Estimates from a network trained on simulations for possibly hypothetical materials (not simulated directly).

1. LuNbO4 (I41md, #109): ML-r²SCAN total (electronic + ionic) dielectric constant 70
2. Y2InGaSn4Pd10 (P21/m), (201) surface: ML-r²SCAN work function 4.26 eV